Machine-learning estimates, not calculations

We ran ML-predicted r²SCAN+rVV10 on the fcc Ag(100)/trigonal Ta2C(10-10) interface and found that its work of separation is 3.2 J/m^2. When P42/mnm IrO2(100) on Pnma CaSnO3(100) is calculated with ML-predicted r²SCAN+rVV10 (remark: this method failed a lab check: work of separation), the work of separation is 2.73 J/m^2. We ran ML-predicted r²SCAN+rVV10 on the pyrochlore Bi2Ru2O7(111)/tetragonal FeNi(100) interface and found that its work of separation is 3.08 J/m^2. We ran ML-predicted r²SCAN+rVV10 on the marcasite-type NiSb2(101)/trigonal IrGe4(10-11) interface and found that its work of separation is 1.46 J/m^2. When the zircon-type NbBO4(100)/cubic GaN(111)A interface is calculated with ML-predicted r²SCAN+rVV10, the work of separation is 2.25 J/m^2. We ran ML-predicted r²SCAN+rVV10 on the tetragonal Mo2B(001)/tetragonal TaAs(001) interface and found that its work of separation is 5.49 J/m^2. When the cubic ZrIr3(111)/bcc Ta(110) interface is calculated with ML-predicted r²SCAN+rVV10, the work of separation is 5.51 J/m^2. We ran ML-predicted r²SCAN+rVV10 on the orthorhombic CuTe(001)/tetragonal Zr2Si(101) interface and found that its work of separation is 1.48 J/m^2. We ran ML-predicted r²SCAN+rVV10 on the Mo(110)–rock salt-structured VN(001) interface (remark: this method has passed no lab check, and failed one on pairs that react) and found that its work of separation is 2.87 J/m^2. When the orthorhombic Ru2Si(001)/trigonal La2O2Se(01-11) interface is calculated with ML-predicted r²SCAN+rVV10 (remark: this method failed a lab check: work of separation), the work of separation is 1.23 J/m^2. When the cubic LaNi2(111)/monoclinic NbSb2(001) interface is calculated with ML-predicted r²SCAN+rVV10, the work of separation is 2.39 J/m^2. We ran ML-predicted r²SCAN+rVV10 on the tetragonal FePd(001)/β-Mo2N(001) interface and found that its work of separation is 4.66 J/m^2. When the tetragonal PdHg(101)/WC-type MoP(10-10) interface is calculated with ML-predicted r²SCAN+rVV10, the work of separation is 2.06 J/m^2. We ran ML-predicted r²SCAN+rVV10 on the cubic GaSb(100)/cubic CaSe(100) interface and found that its work of separation is 0.69 J/m^2. We ran ML-predicted r²SCAN+rVV10 on the tetragonal Mo5Si3(110)/trirutile MgSb2O6(001) interface (remark: this method failed a lab check: work of separation) and found that its work of separation is 3.5 J/m^2. When Pbcn V2C(110) on Pm-3n V3Sn(100) is calculated with ML-predicted r²SCAN+rVV10, the work of separation is 4.81 J/m^2. We ran ML-predicted r²SCAN+rVV10 on the cubic Sr3SnO(100)/body-centered tetragonal In(001) interface and found that its work of separation is 1.19 J/m^2. We ran ML-predicted r²SCAN+rVV10 on the cubic ZnS(111)B/trigonal Tm2O2S(0001) interface and found that its work of separation is 0.48 J/m^2. We ran ML-predicted r²SCAN+rVV10 on P63/mmc Sr(0001) on Fm-3m VN(100) and found that its work of separation is 1.31 J/m^2. When the orthorhombic PtGe(011)/tetragonal SnO2(101) interface is calculated with ML-predicted r²SCAN+rVV10 (remark: this method failed a lab check: work of separation), the work of separation is 1.33 J/m^2. When the hexagonal TaSi2(10-11)/1T-PtTe2(0001) interface is calculated with ML-predicted r²SCAN+rVV10, the work of separation is 1.26 J/m^2. When the rhombohedral Bi2Se3(0001)/monoclinic Ta2O5(100) interface is calculated with ML-predicted r²SCAN+rVV10, the work of separation is 0.28 J/m^2. We ran ML-predicted r²SCAN+rVV10 on the rhombohedral Y2C(0001)/tetragonal Ta2Ni(110) interface and found that its work of separation is 3.04 J/m^2. When the Ru(0001)–Co2Si-structured Ni2Si(101) interface is calculated with ML-predicted r²SCAN+rVV10 (remark: this method has passed no lab check, and failed one on pairs that react), the work of separation is 4.78 J/m^2. When the rhombohedral SrZrN2(10-14)/hexagonal ZnO(10-10) interface is calculated with ML-predicted r²SCAN+rVV10, the work of separation is 1.48 J/m^2. When the hexagonal Sc5Si3(10-10)/CsCl-type NdCd(100) interface is calculated with ML-predicted r²SCAN+rVV10, the work of separation is 2.35 J/m^2. We ran ML-predicted r²SCAN+rVV10 on the hexagonal NbSe2(0001)/hexagonal Hf2S(10-10) interface and found that its work of separation is 1.37 J/m^2. When the X1-La2SiO5(010)/rhombohedral MoS2(0001) interface is calculated with ML-predicted r²SCAN+rVV10, the work of separation is 0.36 J/m^2. We ran ML-predicted r²SCAN+rVV10 on the tetragonal CuMnAs(100)/monoclinic Co2Al9(101) interface and found that its work of separation is 2.61 J/m^2. We ran ML-predicted r²SCAN+rVV10 on the hexagonal Re(0001)/rhombohedral BaGeF6(11-20) interface (remark: this method failed a lab check: work of separation) and found that its work of separation is 0.58 J/m^2. We ran ML-predicted r²SCAN+rVV10 on the cubic ScPt(110)/hexagonal BaAgSb(10-10) interface (remark: this method failed a lab check: work of separation) and found that its work of separation is 1.17 J/m^2. When the Rh(111)–MnP-structured NiSi(011) interface is calculated with ML-predicted r²SCAN+rVV10 (remark: this method has passed no lab check, and failed one on pairs that react), the work of separation is 4.38 J/m^2.